Estimates, from a fitted model

Nb3O6P features an ML-estimated compressional wave velocity of 6.8 km/s.